Machine-learning estimates, not calculations

With ML-hybrid DFT (HSE06), we obtain for the chromium interstitial paired with a silver substitutional on hafnium (Cr_i–Ag_Hf) in baddeleyite-type hafnia (remark: shallow levels aren't counted) a transition level above valence band (+2/+1) of 1.06 eV.